Machine-learning estimates, not calculations

compound & symmetry & system & functional & remark & result \\
\hline
monoclinic hafnium dioxide & - & substitutional Ni impurity at the Hf site adjacent to Ni in an interstitial position & ML-estimated hybrid DFT (HSE06) & - & pairing energy (Ni_Hf[-2] + Ni_i[+2] → (Ni_Hf–Ni_i)[0], positive if bound) 1.98 eV \\
hafnium zirconate & Pc, #7 & substitutional La impurity at the Hf site adjacent to Li in an interstitial position, modeled as an ordered alloy & ML-predicted hybrid DFT (HSE06) & shallow levels aren't counted & (-3/-2) triple acceptor level above the valence band 5.53 eV \\
monoclinic zirconium oxide & P21/c, #14 & substitutional P impurity at the Zr site adjacent to a substitutional Sn impurity at the Zr site & ML-hybrid DFT (HSE06) & - & pairing energy (Fermi level at the host's own trapped hole's level, positive if bound) 0.24 eV \\
CoSi2 & Fm-3m & Cu migration by the vacancy mechanism, fluorite-type, on Si's site, paired with a vacancy of Si & surrogate DFT (r2SCAN) & - & migration barrier 1.68 eV \\
alpha-aluminium oxide & - & Cu in an interstitial position adjacent to vanadium in an interstitial position & ML-predicted hybrid DFT (HSE06) & - & pairing energy (Cu_i[+1] + vanadium_i[0] → (Cu_i–vanadium_i)[+1], positive if bound) 0.92 eV \\
indium(III) phosphide & - & In vacancy adjacent to F in an interstitial position & ML-estimated hybrid DFT (HSE06) & shallow levels aren't counted & (0/+1) donor level above the valence band 0.33 eV \\
4H-SiC & P63mc & Li on C's site next to Mg on Si's site & ML-hybrid DFT (HSE06) & - & pairing energy (Li_C[+1] + Mg_Si[0] → (Li_C–Mg_Si)[+1], positive if bound) 3.06 eV \\
beta-gallia & C2/m, #12 & Co in an interstitial position adjacent to the Ga self-interstitial & ML-estimated hybrid DFT (HSE06) & shallow levels aren't counted & (0/+2) transition level above the valence band 4.06 eV \\
beta-trisilicon tetranitride & P63/m, #176 & substitutional Al impurity at the Si site adjacent to a substitutional Te impurity at the N site & ML-predicted hybrid DFT (HSE06) & - & pairing energy (neutral defects, positive if bound) 5.15 eV \\
WSe2 & P63/mmc & Hf migration by the interstitial mechanism, bulk 2H, charge +2 & surrogate hybrid DFT (HSE06) & - & migration barrier 1.92 eV \\
TiO2 & I41/amd & Ta migration by the interstitial mechanism, anatase, charge +2 & ML-estimated DFT (r2SCAN) & - & migration barrier 1.58 eV \\
zinc(II) oxide & - & substitutional In impurity at the Zn site adjacent to vanadium in an interstitial position & estimated hybrid DFT (HSE06) & shallow levels aren't counted & (+3/+4) transition level above the valence band 0.74 eV \\
hexagonal boron nitride & - & migration of the Ru interstitial, q=+2 & ML-DFT (r2SCAN) & - & migration barrier 0.62 eV \\
cubic boron monoarsenide & - & substitutional F impurity at the As site adjacent to Cr in an interstitial position & estimated hybrid DFT (HSE06) & - & pairing energy (F_As[0] + Cr_i[+1] → (F_As–Cr_i)[+1], positive if bound) 1.21 eV \\
hexagonal La2O3 & P-3m1 & Nb on La's site next to Si on O's site & ML-predicted hybrid DFT (HSE06) & - & pairing energy (Fermi energy at the conduction band edge, positive if bound) 0.96 eV \\
alpha-quartz silicon dioxide & P3221, #154 & substitutional Y impurity at the Si site adjacent to a substitutional Y impurity at the Si site & estimated hybrid DFT (HSE06) & - & pairing energy (Y_Si[-1] + Y_Si[0] → (Y_Si–Y_Si)[-1], positive if bound) 0.89 eV \\
α-quartz GeO2 & P3121 & Hf on Ge's site next to Li on Ge's site & surrogate hybrid DFT (HSE06) & shallow levels aren't counted & (-2/-1) double acceptor level above the valence band 3.43 eV \\
2H-tungsten disulphide & P63/mmc, #194 & substitutional Se impurity at the S site adjacent to a substitutional Si impurity at the W site & surrogate hybrid DFT (HSE06) & - & pairing energy (Se_S[0] + Si_W[-1] → (Se_S–Si_W)[-1], positive if bound) -0.02 eV \\
diamond cubic Si & Fd-3m & interstitial Cr next to interstitial Ni & ML-predicted hybrid DFT (HSE06) & - & pairing energy (Cr_i[0] + Ni_i[0] → (Cr_i–Ni_i)[0], positive if bound) 0.3 eV \\
gallium(III) phosphide & - & substitutional F impurity at the P site adjacent to a substitutional La impurity at the Ga site & ML-hybrid DFT (HSE06) & shallow levels aren't counted & (0/+1) donor level above the valence band 1 eV \\
orthorhombic disilicon dinitride oxide & - & migration of the Cr interstitial, q=+3 & ML-estimated DFT (r2SCAN) & - & migration barrier 0.73 eV \\
rhombohedral perovskite lanthanum aluminum oxide & - & substitutional Cu impurity at the Al site adjacent to a substitutional Sr impurity at the La site & ML-hybrid DFT (HSE06) & - & pairing energy (Cu_Al[+2] + Sr_La[-1] → (Cu_Al–Sr_La)[+1], positive if bound) 0.4 eV \\
bixbyite yttrium(III) oxide & - & substitutional Na impurity at the Y site adjacent to the O self-interstitial & surrogate hybrid DFT (HSE06) & shallow levels aren't counted & (-2/-1) double acceptor level above the valence band 1.64 eV \\
germanium & - & diffusion of the Se_Ge-V_Ge complex, q=-2 & ML-predicted hybrid DFT (HSE06) & - & migration barrier 1.3 eV \\